Machine-learning estimates, not calculations

Im-3m Mo(100) on I4/mmm Ca4As2O(001) | ML-predicted r2SCAN+rVV10 (remark: this method failed a lab check: work of separation) | separation work: 1.96 J/m^2
trigonal Ta₂C(011̄1) on orthorhombic ZnAs(010) | ML-predicted r2SCAN+rVV10 (remark: this method failed a lab check: work of separation) | separation work: 2.06 J/m^2